Estimated by a model fitted to DFT

Cu2O [Pn-3m], interstitial Nb diffusion, cuprite, charge +2
functional: ML-estimated r2SCAN
kinetic barrier to long-range diffusion: 0.75 eV

monoclinic HfO2, Ni substituting for Hf in the first coordination shell of an interstitial Cu atom
functional: ML-predicted HSE06
energy gain upon Ni_Hf(-2) + Cu_i(0) → Ni_Hf–Cu_i(-2): 1.57 eV

LiTaO3 [R3c], Ga on interstitial sites carrying total charge +3, rhombohedral
functional: estimated r2SCAN
diffusion barrier: 1.98 eV

wurtzite GaN, interstitially diffusing W carrying total charge 0
functional: ML-predicted HSE06
migration barrier: 1.82 eV

HfZrO4 [Pc], one Sr atom in place of a host Hf atom as a nearest neighbour of the Li_i defect, an ordered alloy
functional: surrogate HSE06
remark: shallow levels aren't counted
ε(+2/+1) above the valence band maximum: 0.55 eV

SiC [F-43m], In migration by the interstitial mechanism, 3C, charge +3
functional: estimated r2SCAN
migration barrier: 3.37 eV

Si-I, Li_i-N_i complex
functional: surrogate HSE06
pair binding energy for a Fermi level at the valence band's top: 0.19 eV

quartz (SiO2) [P3221], substitutional Be on the Si site and Nb at a site normally held by Si on neighbouring sites
functional: ML-HSE06
remark: shallow levels aren't counted
+1/0 level relative to the VBM: 1.26 eV